# Properties predicted by machine learning for materials that may not exist

According to ML-r2SCAN+rVV10, Be$_3$Cu$_4$Ge$_3$Au$_2$Se$_{12}$ (I-4, No. 82) has an enthalpy of formation of -0.35 eV atom⁻¹. According to ML-r²SCAN, Li$_6$BeI$_8$ (Fm-3m, No. 225) has a conduction-band effective mass of 0.65 m₀. According to ML-r2SCAN+U, Mn$_2$(PO$_4$)Br (Pna2$_1$, No. 33) (remark: without LO-TO splitting) has a highest Γ-point phonon frequency of 1116 cm-1. At the ML-r²SCAN level, LiAg$_{23}$RuSb$_7$O$_{32}$ (C2, No. 5) shows an estimated band-gap energy of 0.21 eV. At the ML-r2SCAN with HSE06's shift level, amorphous Nb49Hf29P22 oxide (remark: a learned potential made the glass; this method failed a lab check) shows an estimated Tauc gap of 4.38 eV. At the ML model of a dielectric-dependent hybrid with spin–orbit coupling level, LaAlO3/LaAl0.5Y0.5O3 on K0.5Na0.5NbO3(001) (remark: this method failed a lab check) shows a valence band offset E$_v$(LaAlO$_3$) − E$_v$(LaAl$_{0.5}$Y$_{0.5}$O$_3$) of 0.15 eV. According to ML-r²SCAN, Zr$_3$Fe$_3$Si$_2$B$_{13}$ (R-3, No. 148) has an estimated band-gap energy of 0.00 eV. At the ML-r2SCAN+U, with HSE06's ε∞ level, Ca$_2$Ge$_3$O$_8$ (C2/m, No. 12) shows a low-frequency dielectric constant of 10.4. According to ML-r2SCAN+rVV10 with HSE06 band edges, single-layer PdS$_2$/Ag(110) (remark: this method failed a lab check) has an electron Schottky barrier of 0.44 eV. At the ML-r²SCAN level, CaMgRh4Ge4 (P4/mmm) shows a plasma frequency of 3.91 eV. At the ML-r²SCAN level, Li16Ta2ON8 (R-3) shows a conduction-band effective mass of 0.97 m₀. At the ML-r²SCAN level, BaLu$_2$F$_8$ (C2/m, No. 12) shows a hole effective mass m$_p$* of 7.6 m₀.